A fitted model's guesses for known or invented materials (not calculations):

Crystal	Symmetry	Case	Functional	Result
monoclinic calcium gallium germanide Ca3Ga4Ge2	#12	(001) face	ML-r2SCAN meta-GGA	work function 3.62 eV
nickel monoaluminide (110)–single-layer germanium selenide interface	-	-	ML-r2SCAN+rVV10	unrelaxed work of separation 1.50 J/m²